Rough figures, taken from calculations and perturbed at random.

Within the approximate r2SCAN with hybrid band edges approximation, the hole barrier for amorphous Ti0.9Nb0.1O1.25N0.53 on GaN (remark: a learned potential made the glass) takes the value about -0.2 eV.
Here the hole barrier for the ZrTe<sub>3</sub>(10-1)/BiAlO<sub>3</sub>(11-20) interface (remark: this method failed a lab check: a barrier's change between two metals on one substrate) is given by approximate r2SCAN+rVV10 with HSE06 band edges as 3.16 eV.
Approximate r2SCAN with HSE06 band edges | the Cr<sub>3</sub>Ge–Ge(111) interface | hole barrier | about 0.05 eV
The hole barrier for Sc3Si5 on GaP(001) (remark: this method failed a lab check: a barrier's change between two contacts on one III–V crystal; this method failed a lab check: a barrier's change between two nitrides or other such compounds on Si or Ge), according to approximate r2SCAN with HSE06 band edges, is about 1.33 eV.
Note that the approximate r2SCAN+rVV10 with HSE06 band edges hole barrier for the Ti(10-10)/monoclinic ZrO<sub>2</sub>(110) interface (remark: this method failed a lab check: a barrier's change between two metals on one substrate) is about 4.10 eV.
Within approximate r2SCAN with HSE06 band edges, the hole barrier for the amorphous ZrO<sub>2</sub>–Ti<sub>3</sub>Co interface (remark: a learned potential made the glass; doubtful) comes to 4.5 eV.
For a system consisting of Er3Si5 on InP(110) (remark: this method failed a lab check: a barrier's change between two contacts on one III–V crystal; this method failed a lab check: a barrier's change between two nitrides or other such compounds on Si or Ge; 4f levels left out), the approximate r2SCAN with HSE06 band edges hole barrier is 0.66 eV.
According to approximate r2SCAN with HSE06 band edges, the hole barrier for largely disordered PtTi on amorphous Al2O3 with 7 O/nm² between them (remark: a learned potential made the glass; doubtful) equals 3.96 eV.
Applied to the ZrRh<sub>3</sub>–Ga<sub>2</sub>AsSb(001) interface (remark: this method failed its lab check), approximate r2SCAN with HSE06 band edges gives the hole barrier as about 0.07 eV.
The short answer is that the approximate r2SCAN+rVV10 with HSE06 band edges hole barrier for the NiSb(10-11)/WS<sub>2</sub>(0001) interface (remark: this method failed a lab check: a barrier's change between two metals on one substrate) is about 1.57 eV.
Within the approximate r2SCAN+rVV10 with HSE06 band edges approximation, the hole barrier for P-6m2 WC(10-10) on P63mc BeO(11-20) (remark: this method failed a lab check: a barrier's change between two metals on one substrate) takes the value 4.04 eV.
